Estimates, from a fitted model

# ML-estimated high-frequency dielectric constant; ML-estimated thermal conductivity [W/m·K]; ML-estimated Young modulus [GPa]; ML-estimated enthalpy of formation [eV per atom]; ML-estimated volume per atom [Å³/atom]
AgRhS<sub>2</sub> | 11.6, 2.9, 71, -0.40, 18.3
Mn<sub>2</sub>S<sub>7</sub> | 7.2, 2.9, 68, -0.53, 20
Cs<sub>2</sub>F<sub>15</sub>Pd<sub>3</sub>Rb<sub>3</sub>S | 2.21, 0.78, 24, -2.31, 19.1
Ba10V6O25 | 3.62, 1.9, 80, -3.09, 16.1
As<sub>12</sub>PrZn<sub>4</sub> | 14.5, 1.4, 90, -0.32, 22
Cr<sub>2</sub>PdS<sub>4</sub> | 12.2, 2.9, 100, -0.77, 16.9
K<sub>5</sub>O<sub>6</sub>Os | 3.91, 1.8, 48, -1.59, 17.2
Ba<sub>3</sub>Gd<sub>6</sub>O<sub>16</sub>S<sub>2</sub> | 3.82, 1.6, 110, -3.21, 15.3
Cl<sub>2</sub>H<sub>12</sub>O<sub>12</sub>Pb (Pa-3) | 2.62, 0.9, 22, -0.66, 10.5
Bi<sub>1.4</sub>Lu<sub>0.6</sub>O<sub>3</sub> | 5.4, 1.5, 100, -2.00, 15.8
Cl<sub>5</sub>Cs<sub>3</sub>Sn | 2.92, 0.39, 15, -1.89, 37
Sr4Cd2Ag3P5 | 10.5, 1.6, 90, -0.78, 23
Cl<sub>4</sub>HRb<sub>3</sub> | 2.36, 1.0, 20, -1.90, 30
Mn0.8Sr0.2O2H0.24 | 5.4, 2.5, 140, -2.06, 10.8
Ge<sub>4</sub>MnTe<sub>8</sub> | 18.8, 1.0, 42, -0.21, 29
BeSe<sub>22</sub>Ti<sub>6</sub>Y<sub>6</sub> | 11.5, 0.77, 78, -1.58, 23
K3Ca2F7 | 1.92, 3.4, 58, -3.62, 17.2
Be0.75Zn0.25As2 | 10.3, 8.0, 110, -0.25, 19.9
K<sub>6</sub>O<sub>20</sub>Te<sub>4</sub>W<sub>3</sub> | 3.50, 1.0, 50, -1.91, 16.6
Br<sub>6</sub>I<sub>4</sub>K<sub>3</sub>LaNi<sub>2</sub> | 3.80, 0.54, 20, -1.40, 34
CrH<sub>2</sub>O<sub>5</sub>Sr | 3.54, 1.8, 53, -1.91, 12.0
InO | 5.4, 21, 77, -1.59, 17.5
Cd0.71Mg0.29O | 4.50, 5.7, 150, -1.82, 12.1
Cl<sub>4</sub>Pd | 5.2, 3.3, 21, -0.41, 24
Ge<sub>0.74</sub>Sn<sub>0.26</sub>Sb<sub>4</sub>Te<sub>7</sub> | 46.5, 0.73, 48, -0.16, 31
FeKLuS<sub>3</sub> | 5.1, 1.6, 51, -1.55, 24
Cd0.94Zn0.06O | 5.2, 5.1, 120, -1.35, 13.0
Ga<sub>0.9</sub>In<sub>0.1</sub>Sb | 14.7, 10, 76, -0.20, 29
Nd<sub>2</sub>O<sub>5</sub>W | 5.1, 2.9, 170, -3.18, 14.1
Au0.5Bi0.5F3 | 3.06, 1.0, 33, -1.65, 15.3
In<sub>4</sub>SSe<sub>3</sub> | 7.7, 3.3, 41, -0.62, 27
Tm(BO2)3 | 3.10, 6.2, 200, -3.06, 9.5